Surrogate-model predictions

With ML-predicted r2SCAN+rVV10, we obtain for Tl(10-11) (P6_3/mmc)/ZnSe2(110) (Pa-3) (remark: this method failed a lab check: work of separation) a work of separation W_sep of 1.12 J m-2. Calculations on the Ga(010)/LaInO3(010) interface with ML-predicted r2SCAN+rVV10 (remark: this method failed a lab check: a work of adhesion's change between two substrates) yield a work of separation W_sep of 2.53 J m-2.